Surrogate-model predictions

ML-estimated HSE06 run on 4H-SiC, Sb_C substitution beside sulfur on the carbon site finished: binding energy at E_F = the valence band's top = -0.88 eV
surrogate HSE06 run on α-Al2O3, first-neighbour pair formed by substitutional S on the O site and a single O interstitial (remark: shallow levels aren't counted) finished: distance of the +3/+2 level below the conduction band = 7.17 eV
ML-predicted r2SCAN run on Si, La_Si bound to a nearest-neighbour Si vacancy with charge +3, diamond-cubic finished: diffusion barrier = 2.52 eV
estimated HSE06 run on ferroelectric orthorhombic HfO2, extra H atom between lattice sites directly beside substitutional Fe on the Hf site (remark: shallow levels aren't counted) finished: transition level below conduction band (+2/+1) = 5.47 eV
ML-HSE06 run on baddeleyite (ZrO2), In_Zr-Nb_Zr pair finished: binding energy (positive if they attract) (In_Zr(-1) + Nb_Zr(+1) → In_Zr–Nb_Zr(0)) = 0.31 eV
surrogate HSE06 run on wurtzite GaN, Nb on Ga's site next to interstitial N (remark: shallow levels aren't counted) finished: (+3/+2) level measured from the valence band maximum = 0.16 eV
surrogate HSE06 run on α-quartz SiO2 (P3221), nearest-neighbour pair of Na on the Si sublattice and Mg at a site normally held by Si finished: binding energy of the -2 complex = 2.15 eV